Approximate values from a learned model for materials that may not exist

B2FO4Sb in P32, No. 145 by ML-r²SCAN → mh* 3.4 mₑ
Be3Se4Zn in I4mm, No. 107 by ML-r²SCAN → mh* 0.60 mₑ
Se5TeTl4 in P-1, No. 2 by ML-r²SCAN+rVV10 → mh* 0.62 mₑ
Cl3FrIn in Fm-3m, No. 225 by ML-r²SCAN+rVV10 → mh* 0.80 mₑ
AmKNaO5Ta in P4/nmm, No. 129 by ML-r²SCAN → mh* 14.6 mₑ
C5H6N2S in Cmcm, No. 63 by ML-r²SCAN+rVV10 → mh* 3.4 mₑ
AlSbSeSn in R3m, No. 160 by ML-r²SCAN+rVV10 → mh* 0.32 mₑ
RbAuBr4·2H2O in Pnma by ML-r²SCAN+rVV10 → mh* 2.56 mₑ
AsPoI in P3m1 by ML-r²SCAN+rVV10 → mh* 0.43 mₑ
GaO5ScSi in Pc, No. 7 by ML-r²SCAN → mh* 4.5 mₑ
BaGeO4Sr in P-1, No. 2 by ML-r²SCAN+rVV10, averaged at 300 K → direction-averaged hole mass 6.0 mₑ
SrCuCo2F8 in Cmmm by ML-r²SCAN+U → mh* 11.6 mₑ
F6MnSn2 in C2/c, No. 15 by ML-r²SCAN+U → mh* 3.8 mₑ
O4SnTc in R-3, No. 148 by ML-r²SCAN+U → mh* 3.14 mₑ
Au2BaGeS3Se in P1, No. 1 by ML-r²SCAN+rVV10 → mh* 0.49 mₑ
O31Si16 in C2, No. 5 by ML-r²SCAN → mh* 8.6 mₑ
Am3O6Tl in Pna21, No. 33 by ML-r²SCAN → mh* 6.6 mₑ
C15H12Sm4O4S in P-1, No. 2 by ML-r²SCAN+rVV10 → mh* 4.8 mₑ
AcGaAlH in P3m1 by ML-r²SCAN → mh* 0.286 mₑ
As3BCa3 in Cmce, No. 64 by ML-r²SCAN+rVV10 → mh* 0.68 mₑ
Bi2C2Ga2O5Se5 in C2, No. 5 by ML-r²SCAN+rVV10 → mh* 1.25 mₑ
Be12O21Sb4 in Pnma, No. 62 by ML-r²SCAN → mh* 4.4 mₑ
O15SV3WZn3 in P21/c, No. 14 by ML-r²SCAN → mh* 12.9 mₑ
Nb2Pt3S8 in Pbam, No. 55 by ML-r²SCAN+rVV10 → mh* 1.38 mₑ